Estimated by a model fitted to DFT

| Compound | Method | Remark | Result |
|---|---|---|---|
| TmIn₃(111) (Pm3̄m) deposited on WSe₂(0001) (P6₃/mmc) | ML-estimated r2SCAN+rVV10 | this method failed a lab check: work of separation | ideal work of separation (W_sep) 0.55 J m⁻² |
| Ru₂Si(001) (Pnma) deposited on LaRh₂(100) (Fd3̄m) | ML-estimated r2SCAN+rVV10 | - | ideal work of separation (W_sep) 3.54 J m⁻² |
| Pm-3m YPt3(110) on Cmcm HfSi2(010) | ML-estimated r2SCAN+rVV10 | - | ideal work of separation (W_sep) 4.37 J m⁻² |
| Ti₈C₅(011̄5) (R3̄m) deposited on OsP₂(010) (Pnnm) | ML-estimated r2SCAN+rVV10 | this method failed a lab check: work of separation | ideal work of separation (W_sep) 3.27 J m⁻² |
| Au(001) on PbO(001) (litharge structure) | ML-estimated r2SCAN+rVV10 | this method failed a lab check: a work of adhesion's change between two substrates | separation work 0.93 J m⁻² |
| Al(100) (Fm3̄m) deposited on Sn(100) (I4₁/amd) | ML-estimated r2SCAN+rVV10 | - | ideal work of separation (W_sep) 1.27 J m⁻² |
| Zr₅Al₃C(101̄0) (P6₃/mcm) deposited on LaPd₃(100) (Pm3̄m) | ML-estimated r2SCAN+rVV10 | - | ideal work of separation (W_sep) 3.96 J m⁻² |
| TiAl(101) on Ta-ended TaN(10−11) (tungsten carbide structure) | ML-estimated r2SCAN+rVV10 | this method has passed no lab check, and failed one on pairs that react | separation work 3.91 J m⁻² |
| Hf(101̄1) (P6₃/mmc) deposited on BaZrO₃(110) (Pm3̄m) | ML-estimated r2SCAN+rVV10 | this method failed a lab check: work of separation | ideal work of separation (W_sep) 2.23 J m⁻² |
| Al(110) (Fm3̄m) deposited on LaCuO₃(112̄0) (R3̄c) | ML-estimated r2SCAN+rVV10 | - | ideal work of separation (W_sep) 4.54 J m⁻² |
| Im-3m Fe(111) on Pm-3m Ni3Ge(100) | ML-estimated r2SCAN+rVV10 | - | ideal work of separation (W_sep) 4.26 J m⁻² |
| Pd₁₆S₇(110) (I4̄3m) deposited on ZnSe₂(110) (Pa3̄) | ML-estimated r2SCAN+rVV10 | this method failed a lab check: work of separation | ideal work of separation (W_sep) 1.68 J m⁻² |
| Tm(0001) (P6₃/mmc) deposited on CoPt(100) (P4/mmm) | ML-estimated r2SCAN+rVV10 | - | ideal work of separation (W_sep) 4.87 J m⁻² |
| La(100) (Fm3̄m) deposited on V₂GaC(0001) (P6₃/mmc) | ML-estimated r2SCAN+rVV10 | - | ideal work of separation (W_sep) 3.01 J m⁻² |
| BiOF(001) (P4/nmm) deposited on ZnSiO₃(110) (C2/c) | ML-estimated r2SCAN+rVV10 | - | ideal work of separation (W_sep) 0.65 J m⁻² |
| Na₂S(110) (Fm3̄m) deposited on RbHoSe₂(101̄4) (R3̄m) | ML-estimated r2SCAN+rVV10 | - | ideal work of separation (W_sep) 0.6 J m⁻² |